Estimated by a model fitted to DFT

4H-silicon carbide, Ga_C–Sc_Si pair / ML-estimated DFT-HSE06 / binding energy (positive if they attract) (Ga_C(+1) + Sc_Si(-1) → Ga_C–Sc_Si(0)): 1.14 eV